Learned estimates of DFT results for real and hypothetical materials (not calculations):

glassy Hf0.81Zr0.19O0.706N0.863; ML-r²SCAN+rVV10 (remark: a learned potential made the glass); Young's modulus: 164 GPa
amorphous Lu0.5Ca0.5O0.76N0.33 on 4H-SiC; ML-r²SCAN with hybrid band edges (remark: a learned potential made the glass; this method failed a lab check); electron barrier: -0.55 eV
glassy 48.6SrO–38.4ZrO2–13Sc2O3 (mol%); ML-r²SCAN with HSE06's shift (remark: a learned potential made the glass; this method failed a lab check); predicted Tauc gap: 5.21 eV
ThZrSi2 (P21/m); ML-LDA; shear modulus: 71 GPa
Hf5NbC6 (Immm); ML-r²SCAN; plasma frequency: 4.47 eV
C8H7N9O8 (P-1), (0 1 -1) slab; ML-r²SCAN; surface energy: 0.10 J/m2
Ir3Mo on amorphous SiO2; ML-r²SCAN (remark: a learned potential made the glass; this method failed a lab check); effective work function: 4.67 eV
RaLaAl4AsO11 (P21/c); ML-r²SCAN; electronic permittivity by r2SCAN: 3.21
BiSbSe3 (R3m), Bi–Sb antisite pair, charge: 0; ML-r²SCAN+rVV10; energy to exchange two nearby atoms: -0.11 eV
ScAg2Al (Fm-3m); ML-r²SCAN; phonon-limited resistivity at 300 K: 19.5 μΩ cm
glassy Si85Zr13Co2; ML-r²SCAN (remark: a learned potential made the glass); formation energy: 0.11 eV/atom
Sc6TaY2N6 (P-31m), (2-1-11) surface; ML-r²SCAN+rVV10; work function: 2.88 eV
interface of LaGa0.5Lu0.5O3 with La0.5Y0.5Al0.25Sc0.75O3 (substrate: LaInO3(001)); an ML model of a dielectric-dependent hybrid + SOC (remark: this method failed a lab check); hole barrier from the first layer into the second: 0.14 eV
LuAl3O6 (Pna21), antisite Al on the Lu sublattice (Al_Lu); ML-r²SCAN with HSE06 band edges (remark: further charges may be stable); transition level above valence band (+1/0): 1.15 eV
AgBiIn4Se8 (R3m); ML-PBEsol; phonon-limited resistivity at 300 K: 112 μΩ cm
amorphous La7S47Te46; ML-r²SCAN+rVV10 (remark: a learned potential made the glass); formation energy: -0.09 eV/atom